Estimates for ideal, clean interfaces

Within ML-estimated r2SCAN+rVV10, Nb₄AlC₃(0001) grown on NdSe(100) is found to have a work per unit area to separate the interface into two free surfaces of 1.98 J/m2. Within ML-estimated r2SCAN+rVV10, Ni₃C(011̄2) grown on Ca₂GeO₄(100) (remark: this method failed a lab check: work of separation) is found to have a work per unit area to separate the interface into two free surfaces of 1.18 J/m2. PtSn(101̄1) grown on Ti₃InN(100) was studied in ML-estimated r2SCAN+rVV10, where its work per unit area to separate the interface into two free surfaces equals 3.21 J/m2. Y₃Ge₄(001) grown on InSe(0001) [P6₃/mmc] was studied in ML-estimated r2SCAN+rVV10 (remark: this method failed a lab check: work of separation), where its work per unit area to separate the interface into two free surfaces equals 0.73 J/m2. Fm-3m Al(100) on P213 ZrOS(100) was studied in ML-estimated r2SCAN+rVV10 (remark: this method failed a lab check: work of separation), where its work per unit area to separate the interface into two free surfaces equals 1.72 J/m2. Within ML-estimated r2SCAN+rVV10, Pb(111) on GeO₂(100) (rutile type) (remark: this method failed a lab check: a work of adhesion's change between two substrates) is found to have a reversible work per unit area to separate the interface into two free surfaces of 0.47 J/m2. Pd₃Sn(100) grown on TmAu(100) was studied in ML-estimated r2SCAN+rVV10, where its work per unit area to separate the interface into two free surfaces equals 3.97 J/m2. Within ML-estimated r2SCAN+rVV10, AuZn(110) grown on LiGa(110) is found to have a work per unit area to separate the interface into two free surfaces of 1.88 J/m2. R-3m NaRhO2(0001) on C2/c Ta2O5(110) was studied in ML-estimated r2SCAN+rVV10, where its work per unit area to separate the interface into two free surfaces equals 1.74 J/m2. P63/mmc Ti(0001) on P21/m PbTi3O7(100) was studied in ML-estimated r2SCAN+rVV10 (remark: this method failed a lab check: work of separation), where its work per unit area to separate the interface into two free surfaces equals 3.01 J/m2. Within ML-estimated r2SCAN+rVV10, Na₂S(111) grown on MgBr₂(0001) is found to have a work per unit area to separate the interface into two free surfaces of 0.19 J/m2. Within ML-estimated r2SCAN+rVV10, Au(111) grown on SrZnO₂(001) (remark: this method failed a lab check: work of separation) is found to have a work per unit area to separate the interface into two free surfaces of 1.13 J/m2.